Machine-learning estimates, not calculations

Within ML-estimated r2SCAN+rVV10, I-42d CdSnAs2(100) on P63/mmc YCuO2(11-22) is found to have a separation work of 0.9 J m⁻². Within ML-estimated r2SCAN+rVV10, NbPd₃ (001) on a Mg₃NF₃ (100) substrate (remark: this method failed a lab check: work of separation) is found to have a separation work of 1.8 J m⁻². Within ML-estimated r2SCAN+rVV10, P-4m2 AlInAs2(100) [zincblende (110)] on I-43d Sc4C3(110) is found to have a separation work of 2.3 J m⁻². Ru (101̄0) on a B₆O (011̄2) substrate was studied in ML-estimated r2SCAN+rVV10 (remark: this method failed a lab check: work of separation), where its separation work equals 3.7 J m⁻². SnSe (100) (Pnma) on a Ca₂Nb₂O₇ (110) substrate was studied in ML-estimated r2SCAN+rVV10, where its separation work equals 0.3 J m⁻². P4/mbm Mo3B2(100) on I41/amd TbPO4(110) was studied in ML-estimated r2SCAN+rVV10 (remark: this method failed a lab check: work of separation), where its separation work equals 1.5 J m⁻². I4/mmm Rb2HgO2(101) on R-3m RbErS2(10-11) was studied in ML-estimated r2SCAN+rVV10, where its separation work equals 0.7 J m⁻². I4/mmm TiAl3(101) on P63mc PbI2(0001) was studied in ML-estimated r2SCAN+rVV10 (remark: this method failed a lab check: work of separation), where its separation work equals 0.6 J m⁻². Within ML-estimated r2SCAN+rVV10, GaAs (100) on a Ge (100) substrate is found to have a separation work of 1.8 J m⁻². Within ML-estimated r2SCAN+rVV10, LaMg₃ (100) on a HoTe (100) substrate is found to have a separation work of 1.2 J m⁻². Im-3m Na(100) on Fm-3m SrO(100) was studied in ML-estimated r2SCAN+rVV10 (remark: this method failed a lab check: work of separation), where its separation work equals 0.4 J m⁻². BaNb₂O₆ (010) on a Cu₂SiSe₃ (010) substrate was studied in ML-estimated r2SCAN+rVV10, where its separation work equals 1.2 J m⁻². TiIr₃ (111) on a HgIn (101̄4) substrate was studied in ML-estimated r2SCAN+rVV10, where its separation work equals 2.6 J m⁻². Within ML-estimated r2SCAN+rVV10, HfSi (001) on a SiGe (110) substrate (remark: this method failed a lab check: work of separation) is found to have a separation work of 2.1 J m⁻². Within ML-estimated r2SCAN+rVV10, Immm Nb3B4(001) on I222 Ag2BaSnSe4(010) (remark: this method failed a lab check: work of separation) is found to have a separation work of 2.2 J m⁻². Within ML-estimated r2SCAN+rVV10, AuSn (0001) on a LiGa (111) substrate is found to have a separation work of 2.3 J m⁻².